Rough figures, taken from calculations and perturbed at random

Q: What does approximate HSE06 give for the As_Si-Ge_Si pair in α-quartz SiO2?
A: The binding energy, neutral complex from neutral partners is -0.1 eV.

Q: What does approximate HSE06 give for N at a site normally held by O with Hf on the Ga sublattice as its nearest neighbour in monoclinic Ga2O3?
A: The Fermi-level-dependent binding energy at the host's own trapped hole's level is -2.83 eV.

Q: What does approximate HSE06 give for the Si_Y-O_i pair in cubic Y2O3 (space group Ia-3)?
A: The stabilization energy of the pair in Si_Y(+1) + O_i(-2) → Si_Y–O_i(-1) is 1.1 eV.

Q: What does approximate HSE06 give for the nearest-neighbour configuration of the O vacancy and substitutional C on the Al site in α-Al2O3 (remark: C_Al–v_O(-1) can rearrange into a lower defect; C_Al–v_O can rearrange into a lower defect)?
A: The binding energy (positive if they attract) (C_Al(-1) + v_O(0) → C_Al–v_O(-1)) is 2.24 eV.

Q: What does approximate HSE06 give for Be on Ga's site next to Si on Ga's site in wurtzite GaN?
A: The binding energy of the neutral pair is 3.22 eV.

Task: estimate the approximate HSE06 result for a complex of a Mg atom occupying a Hf site and a Ta_Hf substitution in HfZrO4 (space group Pc) (an ordered alloy).
Answer: binding energy of the pair in charge state -2 0.07 eV

Q: What does approximate HSE06 give for S on C's site next to interstitial F in 4H-SiC?
A: The binding energy (positive if they attract) (between neutral defects) is 3.33 eV.

Q: What does approximate HSE06 give for the Ca_Al-Y_Al complex in wurtzite AlN?
A: The binding energy of the 0 complex is -0.11 eV.